Estimated by a model fitted to DFT

ML-HSE06 gives a single Y atom replacing Zr as a nearest neighbour of the Sc_Zr substitutional defect in HfZrO4 [Pc] (an ordered alloy) a stabilization energy of the pair in Sc_Zr(+1) + Y_Zr(0) → Sc_Zr–Y_Zr(+1) of 0.96 eV. surrogate HSE06 gives the Te_N substitutional defect and substitutional Li on the Ga site on neighbouring sites in wurtzite GaN [P63mc] a pair binding energy (Li_Ga(0) + Te_N(+1) → Li_Ga–Te_N(+1)) of 3.02 eV. surrogate HSE06 gives a C interstitial beside As substituting for Ge in tetragonal GeO2 a binding energy of the complex formed via As_Ge(+1) + C_i(+1) → As_Ge–C_i(+2) of -0.07 eV. ML-predicted r2SCAN gives mobile interstitial N carrying total charge +1 in zircon, ZrSiO4 a kinetic barrier to long-range diffusion of 1.85 eV. ML-HSE06 gives a complex of a Zn_Si substitution and a copper interstitial in α-quartz SiO2 (remark: shallow levels aren't counted) an energy of the 0/-1 transition below the conduction band bottom of 5.26 eV. estimated HSE06 predicts that In replacing a Ti atom beside substitutional Al on the Ti sublattice in anatase TiO2 has a defect-pair binding energy for Al_Ti(0) + In_Ti(0) → Al_Ti–In_Ti(0) of 0.7 eV. ML-estimated r2SCAN predicts that W_int in the +1 charge state in zinc-blende GaAs has a rate-limiting migration barrier of 1.07 eV. surrogate HSE06 gives the Si monovacancy directly beside Cr at an interstitial site in diamond cubic Si [Fd-3m] a binding energy with the Fermi level at the conduction band's bottom of 2.68 eV. surrogate HSE06 gives a vacant Hf site as a nearest neighbour of a single Fe interstitial in monoclinic HfO2 a binding energy in the neutral charge state of 6.93 eV. estimated r2SCAN gives the 0 state of vacancy-mediated Fe_Sn (V_Sn partner) in SnO2 [P42/mnm] (rutile) a hopping barrier for long-range diffusion of 3.38 eV. ML-HSE06 predicts that a complex of Na in place of one C atom and a missing C atom in 4H-SiC [P63mc] (remark: shallow levels aren't counted) has a transition level above valence band (+3/+2) of 0.36 eV. ML-HSE06 gives Be on the B sublattice next to Mn at an interstitial site in h-BN [P63/mmc] a binding energy for Be_B(-1) + Mn_i(0) → Be_B–Mn_i(-1) of 0.78 eV. surrogate HSE06 gives Ta_i in charge state +1 in zinc-blende GaP a hopping barrier for long-range diffusion of 1.56 eV. ML-HSE06 gives the nearest-neighbour configuration of Fe at a site normally held by Al and a single P atom replacing Al in wurtzite AlN an energy gain upon Fe_Al(-1) + P_Al(-2) → Fe_Al–P_Al(-3) of -0.13 eV. ML-predicted HSE06 predicts that an extra C atom between lattice sites with substitutional Ca on the La site as its nearest neighbour in hexagonal La2O3 has a binding energy (positive if they attract) (Ca_La(-1) + C_i(-2) → Ca_La–C_i(-3)) of -0.05 eV. ML-estimated HSE06 predicts that one Cl atom in an interstitial position directly beside a single Mn interstitial in wurtzite ZnO (remark: shallow levels aren't counted) has a position of the +4/+3 level above the VBM of 0.15 eV.